Estimates, from a fitted model

For each compound: ML-estimated Debye temperature [K]; ML-estimated formation enthalpy [eV per atom]
SrGa₀.₆₆Al₀.₃₄Ge: 280 -0.55
SrDyAgS₃: 260 -1.8
Ta₀.₀₈Al₀.₃₅₂Si₀.₅₂₈Ni₃.₀₄: 480 -0.42
rhombohedral YCeC (R3̄m, #166): 250 -0.47
Sr₂Y₃VP₄O₉: 410 -2.9
SLaAs: 320 -1.8
Be13Ga: 1100 -0.02
TiFeNi₂: 430 -0.31
Er₂CrO₄: 400 -3.4
LaAl5O: 440 -0.9
B6H2O: 730 -0.56
HfFe4Ge3: 370 -0.32
FeP₂S₄: 280 -0.36
C4Br2O3: 170 -0.22
CuTe2Pd2: 200 -0.33
W₃S₄: 220 -0.64
BaCo₂Se₂O: 230 -1.3
RbYZnTe₃: 160 -1.2
FeGe₂S₂N₂: 370 -0.30
YV₆Tl₆: 270 0.01
InAgGeTe₄: 160 -0.22
Ga₄Se₃: 250 -0.59
Bi₁.₈Sb₀.₂Br₃.₅S₂: 140 -0.57
tetragonal ZnPTeO (P4/nmm, #129): 220 -0.9
Ca3Ge4: 320 -0.57
CePRu: 280 -1.2
EuZr₂In: 210 -0.33
hexagonal Cr₇Rh₃ (P6₃mc, #186): 450 -0.05
Ir2CrB6: 530 -0.26
DyTaAl₇Fe₅Ni₂: 460 -0.42
LaMg12Os4: 300 -0.07
Ga₂Rh: 360 -0.57